# Surrogate-model predictions for possibly hypothetical materials

When Sc2SeS2 in C2/c is calculated with ML-HSE06, the high-frequency dielectric constant ε_∞ is 7.09.

We ran ML-r²SCAN+rVV10 on 1L-WSi2N4 contacted by Zr(0001) and found that its unrelaxed W_sep is 0.79 J/m².

When amorphous SiO2/HfO2 with a mixed-oxide dipole layer (75% Yb, 25% Al) is calculated with ML-r2SCAN (remark: a learned potential made the glass; this method failed a lab check; the HfO2 is largely crystalline), the threshold voltage shift ΔV_th is -0.186 V.

When Li on Zn's site in ZnO in F-43m is calculated with ML-HSE06 (remark: further charges may be stable), the (0/1−) thermodynamic transition level above the valence band edge is 0.11 eV.